Estimates from a network trained on simulations (not calculations).

Calculations on the Vac_C defect in triclinic C32H26O2 (P-1, triclinic) (under the most favorable growth conditions for the defect) with ML-r²SCAN with HSE06 band edges (remark: further charges may be stable) yield a formation energy with Fermi level in mid gap of 0.4 eV.
Calculations on Li on Mg's site in Ca3MgO4 (Cmmm) (in the growth that favours it most) with ML-r²SCAN with HSE06 band edges (remark: further charges may be stable) yield a formation energy with Fermi level in mid gap of -0.9 eV.
Calculations on the Ba_Cs defect in rhombohedral Cs10Si4Te3 (R3m, rhombohedral) (under the most favorable growth conditions for the defect) with ML-r²SCAN with HSE06 band edges (remark: further charges may be stable) yield a formation energy with Fermi level in mid gap of 0.4 eV.
Calculations on the Sr_K defect in tetragonal K2O4U (I4/mmm, tetragonal) (under the most favorable growth conditions for the defect) with ML-r²SCAN with HSE06 band edges (remark: further charges may be stable) yield a formation energy with Fermi level in mid gap of -0.5 eV.
Calculations on Ba on Sn's site in BaAg2SnSe4 (I222) (in the growth that favours it most) with ML-r²SCAN+rVV10 with HSE06 band edges (remark: further charges may be stable) yield a formation energy with Fermi level in mid gap of 1.5 eV.
Calculations on Mg vacancy in Mg3SiPN5 (P21) (in the growth that favours it most) with ML-r²SCAN+rVV10 with HSE06 band edges (remark: further charges may be stable) yield a formation energy with Fermi level in mid gap of 2.3 eV.
With an ML model of the study of a defect (r²SCAN+rVV10, against HSE06's band edges), we obtain for the Rh_i defect in monoclinic CeLi4Mn4Pa3S16 (C2/c, monoclinic) (remark: further charges may be stable) a defect's formation energy in mid-gap, under the growth that favours it of 1.6 eV.
With ML-r²SCAN with HSE06 band edges, we obtain for Tm at the Ag position in monoclinic silver indium tungsten oxide AgInW2O8 (P2/c, #13) (in the growth that favours it most) (remark: further charges may be stable) a formation energy with Fermi level in mid gap of 0.8 eV.
Calculations on the As_Se defect in orthorhombic GeSe2 (Fdd2, orthorhombic) with an ML model of the study of a defect (r²SCAN+rVV10, against HSE06's band edges) (remark: further charges may be stable) yield a defect's formation energy in mid-gap, under the growth that favours it of 1.0 eV.
Calculations on the Ge_Al defect in tetragonal AgAl3As2Se2 (P-4m2, tetragonal) (under the most favorable growth conditions for the defect) with ML-r²SCAN with HSE06 band edges (remark: further charges may be stable) yield a formation energy with Fermi level in mid gap of 0.8 eV.
Calculations on O on S's site in AgInS2 (Pna21) with an ML model of the study of a defect (r²SCAN, against HSE06's band edges) (remark: further charges may be stable) yield a defect's formation energy in mid-gap, under the growth that favours it of 0.7 eV.
With ML-r²SCAN with HSE06 band edges, we obtain for the O_i defect in trigonal Au2Ca2ClO4Y (P-3m1, trigonal) (under the most favorable growth conditions for the defect) (remark: further charges may be stable) a formation energy with Fermi level in mid gap of 1.1 eV.